Estimated by a model fitted to DFT

compound & functional & remark & result \\
\hline
tetragonal Ti$_5$Se$_4$(110) deposited on tetragonal BaS$_3$(001) & ML-predicted r2SCAN+rVV10 & this method failed a lab check: work of separation & ideal work of separation (W$_{sep}$) 1.24 J m-2 \\
I-42d CuGaS2(110) on Pm-3m KHgF3(110) & ML-predicted r2SCAN+rVV10 & - & ideal work of separation (W$_{sep}$) 1.18 J m-2 \\
P42/nmc ZrO2(100) on Pna21 ZnGeN2(010) & ML-predicted r2SCAN+rVV10 & - & ideal work of separation (W$_{sep}$) 1.64 J m-2 \\
I4/mmm In(110) on Fddd Sc2Te3(001) & ML-predicted r2SCAN+rVV10 & this method failed a lab check: work of separation & ideal work of separation (W$_{sep}$) 0.53 J m-2 \\
cubic gallium arsenide (110) on top of cubic thallium hexachloroplatinate (110) & ML-predicted r2SCAN+rVV10 & - & ideal work of separation (W$_{sep}$) 0.38 J m-2 \\
tetragonal TiAl(110) deposited on orthorhombic BaZnF$_4$(010) & ML-predicted r2SCAN+rVV10 & this method failed a lab check: work of separation & ideal work of separation (W$_{sep}$) 0.73 J m-2 \\
orthorhombic V$_6$Si$_5$(011) deposited on orthorhombic PdGe(011) & ML-predicted r2SCAN+rVV10 & - & ideal work of separation (W$_{sep}$) 2.43 J m-2 \\
cubic FeNi$_3$(111) deposited on orthorhombic OsP$_2$(010) & ML-predicted r2SCAN+rVV10 & this method failed a lab check: work of separation & ideal work of separation (W$_{sep}$) 3.79 J m-2 \\
Pnma Ni2Si(100) on C2/c LuNbO4(010) & ML-predicted r2SCAN+rVV10 & this method failed a lab check: work of separation & ideal work of separation (W$_{sep}$) 1.24 J m-2 \\
cubic TiIr$_3$(100) deposited on tetragonal SnO(001) & ML-predicted r2SCAN+rVV10 & this method failed a lab check: work of separation & ideal work of separation (W$_{sep}$) 2.61 J m-2 \\
orthorhombic Ru$_5$Si$_3$(110) deposited on tetragonal ZnSnP$_2$(110) & ML-predicted r2SCAN+rVV10 & this method failed a lab check: work of separation & ideal work of separation (W$_{sep}$) 3.01 J m-2 \\
cubic ZnCr$_2$O$_4$(100) deposited on orthorhombic BaSiN$_2$(010) & ML-predicted r2SCAN+rVV10 & - & ideal work of separation (W$_{sep}$) 1.09 J m-2 \\
cubic Ta$_3$Al$_2$C(100) deposited on tetragonal TaMoN(001) & ML-predicted r2SCAN+rVV10 & - & ideal work of separation (W$_{sep}$) 2.92 J m-2 \\
cubic NbRh$_3$(100) deposited on hexagonal Tm(10-10) & ML-predicted r2SCAN+rVV10 & - & ideal work of separation (W$_{sep}$) 4.46 J m-2 \\
Pt(111) on a β-YF3-structured YF$_3$(001) substrate & ML-predicted r2SCAN+rVV10 & this method failed a lab check: a work of adhesion's change between two substrates & separation work 0.64 J m-2 \\
Fm-3m Ag(100) on Pm-3m KTaO3(110) & ML-predicted r2SCAN+rVV10 & this method failed a lab check: work of separation & ideal work of separation (W$_{sep}$) 0.79 J m-2 \\
orthorhombic IrGe(001) deposited on orthorhombic HfSi(210) & ML-predicted r2SCAN+rVV10 & - & ideal work of separation (W$_{sep}$) 2.73 J m-2 \\
cubic ScPd$_3$(111) deposited on cubic PrB$_6$(111) & ML-predicted r2SCAN+rVV10 & - & ideal work of separation (W$_{sep}$) 3.24 J m-2 \\
Pm-3n V3Sb(110) on Cmcm TiSi2(021) & ML-predicted r2SCAN+rVV10 & - & ideal work of separation (W$_{sep}$) 4.82 J m-2 \\
Ca(111) on a M′-fergusonite-structured YTaO$_4$(010) substrate & ML-predicted r2SCAN+rVV10 & this method failed a lab check: a work of adhesion's change between two substrates & separation work 1.16 J m-2 \\
tetragonal FePd(001) deposited on cubic LaPt$_2$(110) & ML-predicted r2SCAN+rVV10 & - & ideal work of separation (W$_{sep}$) 3.29 J m-2 \\
Fm-3m Ir(100) on P63/mmc VP(10-10) & ML-predicted r2SCAN+rVV10 & - & ideal work of separation (W$_{sep}$) 4.76 J m-2 \\
Pb(001) on a HfO$_2$(111) (baddeleyite type) substrate & ML-predicted r2SCAN+rVV10 & this method failed a lab check: a work of adhesion's change between two substrates & separation work 0.45 J m-2 \\
P-6m2 TaN(10-10) on Pnnm CaCl2(110) & ML-predicted r2SCAN+rVV10 & this method failed a lab check: work of separation & ideal work of separation (W$_{sep}$) 0.24 J m-2 \\
CuZn(110) on CdF2(110) (fluorite structure) & ML-predicted r2SCAN+rVV10 & this method failed a lab check: a work of adhesion's change between two substrates & separation work 1.13 J m-2 \\
tetragonal SrCu$_2$O$_2$(100) deposited on orthorhombic BiTaO$_4$(010) & ML-predicted r2SCAN+rVV10 & - & ideal work of separation (W$_{sep}$) 1.09 J m-2 \\
cubic TiN(100) deposited on orthorhombic Fe$_3$Al$_2$Si$_4$(001) & ML-predicted r2SCAN+rVV10 & - & ideal work of separation (W$_{sep}$) 2.78 J m-2 \\
orthorhombic NiGe(101) deposited on rhombohedral KYS$_2$(10-14) & ML-predicted r2SCAN+rVV10 & this method failed a lab check: work of separation & ideal work of separation (W$_{sep}$) 1.08 J m-2 \\
Fm-3m VN(100) on I41/amd MoB(001) & ML-predicted r2SCAN+rVV10 & - & ideal work of separation (W$_{sep}$) 2.77 J m-2 \\
orthorhombic Ni$_2$Si(001) deposited on orthorhombic BaBr$_2$(100) & ML-predicted r2SCAN+rVV10 & this method failed a lab check: work of separation & ideal work of separation (W$_{sep}$) 0.69 J m-2 \\
orthorhombic ZrTe$_5$(010) deposited on tetragonal La$_2$O$_2$Te(101) & ML-predicted r2SCAN+rVV10 & this method failed a lab check: work of separation & ideal work of separation (W$_{sep}$) 0.43 J m-2 \\
hexagonal Hf$_5$Si$_3$(10-10) deposited on tetragonal TiH$_2$(112) & ML-predicted r2SCAN+rVV10 & - & ideal work of separation (W$_{sep}$) 3.73 J m-2 \\